# Values estimated by a neural network (not simulated directly)

Ag₂ZnSnS₄ [Pc], (010) surface
functional: ML-DFT (r2SCAN)
ionization potential: 6.06 eV

SnB₄O₇ [P1̄], (101) surface
functional: ML-DFT (r2SCAN)
ionization potential: 6.62 eV

Ca4LaAsS4 [I4/m], (211) surface
functional: ML-r2SCAN+rVV10
ionization potential: 3.87 eV

PrRuH₆ [R3̄m], (011̄2) surface
functional: ML-DFT (r2SCAN)
remark: 4f levels left out
ionization potential: 5.02 eV

BaAcGaO₄ [Cmc2₁], (100) surface
functional: ML-DFT (r2SCAN)
ionization potential: 4.07 eV

CdSiP₂ [Pna2₁], (010) surface
functional: ML-r2SCAN+rVV10
ionization potential: 5.72 eV

Ca₆Al₃AsF₂₄ [R3], (101̄4) surface
functional: ML-r2SCAN+rVV10
ionization potential: 6.94 eV

AgRhSe₂ [P6₃/mmc], (0001) surface
functional: ML-DFT (r2SCAN)
ionization potential: 4.36 eV

Sm(OH)3 [P63/m], (31-40) surface
functional: ML-r2SCAN+rVV10
remark: 4f levels left out
ionization potential: 5.88 eV

InGeAsS [R3m], (112̄0) surface
functional: ML-r2SCAN+rVV10
ionization potential: 5.21 eV

GeS [Fm3̄m], (100) surface
functional: ML-r2SCAN+rVV10
ionization potential: 4.35 eV

CrNbO₅ [P2₁], (100) surface
functional: ML-r2SCAN+U+rVV10
ionization potential: 7.45 eV